These calculated values have been blurred a little, so none is exact.

Evaluating the pairing energy (positive means attraction) for neutral pair from neutral constituents for the phosphorus–silicon complex (P_N–Si_Ga) in GaN with approximate HSE06 gives -0.03 eV.
The approximate r²SCAN+rVV10 with HSE06 band edges valence-band edge of CsPbBr₃ above that of Ba₂NF for cubic CsPbBr₃(100) grown on rhombohedral Ba₂NF(10-14) is about -0.6 eV.
The metastable charge-state transition level (3+/2+) under the CBM that approximate HSE06 assigns to Cl on O's site next to N on O's site in α-Al2O3 (R-3c) is about 7.20 eV.
The approximate r²SCAN interfacial segregation energy relative to bulk GaN for substitutional Zn on the Ga or In site at the In₀.₂₅Ga₀.₇₅N/GaN(0001) heterointerface (2.85×10¹⁴ atoms/cm²) is -0.13 eV.
Question: For interstitial Li at the Si₀.₅Ge₀.₅/Si(110) interface (0.6×10¹⁴ atoms/cm²) (remark: the alloy is an ordered stand-in), what is the interface segregation energy E_seg with respect to bulk Si in approximate r²SCAN? Answer: about -0.10 eV.
Approximate HSE06 interfacial segregation energy relative to bulk Si₀.₅Ge₀.₅ for Be replacing Ge or Si at the interface between Si₀.₅Ge₀.₅ and the Si(110) substrate (1.19×10¹⁴ atoms/cm²) (remark: the alloy is an ordered stand-in): 0.09 eV.
In approximate r²SCAN, the interfacial segregation energy relative to bulk In₀.₅Ga₀.₅As associated with substitutional Mg on the Al, Ga or In site at the In₀.₅Al₀.₅As/In₀.₅Ga₀.₅As(001) heterointerface (1.44×10¹⁴ atoms/cm²) is 0.0 eV.
This section concerns the Ir₃Y/amorphous Al₂O₃ interface (remark: a learned potential made the glass; doubtful), whose p-SBH in approximate r²SCAN with HSE06 band edges is 4.24 eV.
We consider the aluminum interstitial at site 2, surrounded by 4 Ge and 1 Si atoms, in an amorphous Ti₀.₅₀(Si,Ge)0.50 contact layer on Si₀.₅Ge₀.₅ (sample 11), for which the approximate r²SCAN (VASP, relaxed) dopant segregation energy referenced to the bulk is about -0.2 eV.
The table lists the approximate r²SCAN grain boundary segregation free energy for Pb solute in Mo at 650 K as about -1.4 eV.
Estimated migration energy (E_m) parallel to [0 0 1] for Auᵢ diffusion in Si₂N₂O (Cmc2₁, no. 36, orthorhombic, q=+1) (approximate r²SCAN): about 0.27 eV.
The ΔE (interface interstitial minus main interface site) for interstitial H at the Ge/Si(001) interface (1.69×10¹⁴ atoms/cm²), according to approximate r²SCAN, is 0.0 eV.
The entry for H in an interfacial interstitial site of the Si-on-Si₀.₇₅Ge₀.₂₅(001) heterostructure (1.66×10¹⁴ atoms/cm²) (remark: the alloy is an ordered stand-in) records the approximate HSE06 interfacial segregation energy relative to bulk Si₀.₇₅Ge₀.₂₅ as 0.0 eV.
According to approximate r²SCAN with HSE06 band edges, the n-SBH for the TaGe₂/GaN(0001) contact (remark: this method failed its lab check) equals about 1.43 eV.
Based on approximate HSE06, the pairing energy (positive means attraction) for neutral pair from neutral constituents for the magnesium–vacancy complex (Mg_Zn–V_Ga) in InGaZnO₄ (P2/m, no. 10, ordered alloy) (remark: the host may rearrange around Mg_Zn–v_Ga(0); the host may rearrange around v_Ga(0); v_Ga can rearrange into a lower defect) is estimated at 0.19 eV.
Turning to ErSi on Si(110) (remark: this method failed its lab check; 4f levels left out), the approximate r²SCAN with HSE06 band edges p-SBH amounts to about 0.4 eV.
